Estimates for ideal, clean interfaces

When TiSb2(110) (I4/mcm) on top of B(10-11) (R-3m) is calculated with ML-estimated r2SCAN+rVV10 (remark: this method failed a lab check: work of separation), the work of separation is 2.7 J m⁻².

We ran ML-estimated r2SCAN+rVV10 on I41/amd TbPO4(110) on Pmc21 AlGaN2(110) [wurtzite (10-10)] and found that its work of separation is 1.3 J m⁻².

We ran ML-estimated r2SCAN+rVV10 on Pnnm PtGe2(110) on Pm-3m SmRh(110) and found that its work of separation is 2.5 J m⁻².

When Ta2Ni(101) (I4/mcm) on top of Mo3Ge(100) (Pm-3n) is calculated with ML-estimated r2SCAN+rVV10, the work of separation is 5.4 J m⁻².

When Mo(110) (Im-3m) on top of Bi2Al4O9(001) (Pbam) is calculated with ML-estimated r2SCAN+rVV10 (remark: this method failed a lab check: work of separation), the work of separation is 1.7 J m⁻².

We ran ML-estimated r2SCAN+rVV10 on HoHg(111) (Pm-3m) on top of PbI2(0001) (P63mc) [4H polytype] (remark: this method failed a lab check: work of separation) and found that its work of separation is 1.4 J m⁻².

When PdTe2(0001) (P-3m1) on top of Pt3Te4(0001) (R-3m) is calculated with ML-estimated r2SCAN+rVV10, the work of separation is 0.7 J m⁻².

When Pmmn TaNi3(010) on P-1 Ca2V2O7(101) is calculated with ML-estimated r2SCAN+rVV10 (remark: this method failed a lab check: work of separation), the work of separation is 1.7 J m⁻².

We ran ML-estimated r2SCAN+rVV10 on ThOS(001) (P4/nmm) on top of Cu2HgSiTe4(001) (I-42m) and found that its work of separation is 0.4 J m⁻².

When ScPt(111) (Pm-3m) on top of SrRuO3(010) (Pnma) is calculated with ML-estimated r2SCAN+rVV10, the work of separation is 4.6 J m⁻².

We ran ML-estimated r2SCAN+rVV10 on Gd2BiO2(001) (I4/mmm) on top of CdF2(111) (Fm-3m) (remark: this method failed a lab check: work of separation) and found that its work of separation is 2.7 J m⁻².

When Ta(111) (Im-3m) on top of PrCd(111) (Pm-3m) is calculated with ML-estimated r2SCAN+rVV10, the work of separation is 2.8 J m⁻².

When MgPd(100) (Pm-3m) on top of Tl(10-11) (P63/mmc) is calculated with ML-estimated r2SCAN+rVV10, the work of separation is 2.2 J m⁻².

When Fd-3m ScNi2(111) on I-42d SiO2(101) is calculated with ML-estimated r2SCAN+rVV10 (remark: this method failed a lab check: work of separation), the work of separation is 3.3 J m⁻².

We ran ML-estimated r2SCAN+rVV10 on P-3m1 Ag2F(01-11) on Pm-3m BaSnO3(110) (remark: this method failed a lab check: work of separation) and found that its work of separation is 1.3 J m⁻².

We ran ML-estimated r2SCAN+rVV10 on Gd3GaO6(110) (Cmc21) on top of RuSb2(110) (Pnnm) and found that its work of separation is 0.6 J m⁻².